Estimated by a model fitted to DFT

| formula | method | remark | work of separation [J/m²] |
|---|---|---|---|
| Hf-terminated HfB2(0001) (aluminium diboride type)/Al3Sc(111) interface | estimated r²SCAN+rVV10 | this method has passed no lab check, and failed one on pairs that react | 3.65 |
| BaPd(010) [Cmcm] with a Pa(101) [I4/mmm] overlayer | estimated r²SCAN+rVV10 | - | 1.82 |
| I4/m Nb4N5(100) on Im-3m Nb(110) | estimated r²SCAN+rVV10 | - | 3.51 |
| Ni3Si(100) [Pm-3m] with a Ti3O(10-10) [P-31c] overlayer | estimated r²SCAN+rVV10 | - | 4.77 |
| SrHg(100) [Pm-3m] with a NiSb(10-10) [P63/mmc] overlayer | estimated r²SCAN+rVV10 | - | 1.85 |
| P-6m2 LiPd(0001) on Pnma SnSe(100) | estimated r²SCAN+rVV10 | this method failed a lab check: work of separation | 1.29 |
| R-3m RbYS2(0001) on P63mc CdS(10-10) | estimated r²SCAN+rVV10 | - | 0.31 |
| Fm-3m VN(100) on R-3m B6P(10-11) | estimated r²SCAN+rVV10 | this method failed a lab check: work of separation | 1.79 |